Predictions of a model fitted to DFT for known or invented materials:

According to ML-r²SCAN+rVV10, Po2 Pt1 Rb2 (Immm, #71) has an estimated bandgap of 0.64 eV.
At the ML-HSE06, on the structure from r²SCAN+rVV10 level, Nd2Np2Pt2Se5 (Cc) shows an ion-clamped dielectric constant from the HSE06 hybrid functional of 11.3.
At the ML-r2SCAN meta-GGA level, Ge4 Mg2 O15 Sc2 Si1 (P1, #1) (T/K = 300) shows a lattice thermal conductivity without isotope scattering of 4.6 W m⁻¹ K⁻¹.
At the ML-r²SCAN+rVV10 with HSE06 band edges level, YAg(100) (Pm-3m) on top of KAuO2(010) (Pmmm) (remark: this method failed a lab check) shows an n-type SBH of 1.13 eV.
At the ML-r²SCAN+rVV10 level, Ba7ZrH7I8Br2 (P4/nmm) shows an enthalpy of formation of -1.54 eV/atom.
According to ML-HSE06 on a learned potential's paths, O_i migration in Ga2 O1 Y4 (I4/mmm, #139) (ion charge: -2, path: the easiest) has an E_m of 1.17 eV.
At the ML-r2SCAN meta-GGA level, largely disordered NbTl on amorphous HfSiO4 with 4.5 O/nm² between them (remark: a learned potential made the glass; this method failed a lab check) shows an EWF of 4.65 eV.
At the ML-r²SCAN+rVV10 level, the N1 Te3 Y3 (100) surface (Imm2, #44) shows a surface formation energy of 0.60 J m-2.